## BaCu2Se2 (space group P-3m1)
ML-r²SCAN results
hole mass: 0.6 m_0

## C₂₈H₂₈Ge₂I₂N₆S₂ (space group P1̄, triclinic)
ML-r2SCAN+rVV10 results
hole mass: 7 m_0

## K₆AlRhSe₆ (space group Pbcm, orthorhombic)
ML-r2SCAN+rVV10 results
hole mass: 9 m_0

## In₂Ga₂HgBr₁₀Cl₂ (space group C2/c, monoclinic)
ML-r2SCAN+rVV10 results
hole mass: 7 m_0

## Ba₂Mo(O₂)₄ (space group P2₁/c, monoclinic)
ML-r²SCAN results
hole mass: 11 m_0

## Cs3VMo2(SO4)6 (space group P-1)
ML-r2SCAN+U results
hole mass: 20 m_0

## Cs₂YBi₃Sb₂Te₇ (space group C2/c, monoclinic)
ML-r²SCAN results
hole mass: 0.6 m_0

## C₆H₁₂PN₃S (space group R3m, rhombohedral)
ML-r2SCAN+rVV10 results
hole mass: 6 m_0

## ZnCa2Ti2O7 (space group I4/mmm)
ML-r²SCAN results
hole mass: 1.7 m_0

## TlNiSbSe₃ (space group P2₁2₁2₁, orthorhombic)
ML-r²SCAN results
hole mass: 1.7 m_0

## CuF₂·2H₂O (space group C2/m, monoclinic)
ML-r2SCAN+rVV10 results
hole mass: 10 m_0

## CaBi₂TiO₆ (space group R3, rhombohedral)
ML-r²SCAN results
hole mass: 5 m_0